Formula	Theory	Remark	W_sep [J/m^2]
Ni(111) on Ti-ended Ti2SnC(0001) (211 MAX structure)	ML-r2SCAN+rVV10	this method failed a lab check	5.26
Re(0001)/Al-terminated Ti3AlC2(0001) interface	ML-r2SCAN+rVV10	this method failed a lab check	4.22
Cd(0001)/KMgF3(110) interface	ML-r2SCAN+rVV10	this method failed a lab check	0.36
Ni(111) on Mo2C(110) (ζ-Fe2N structure)	ML-r2SCAN+rVV10	this method failed a lab check	4.20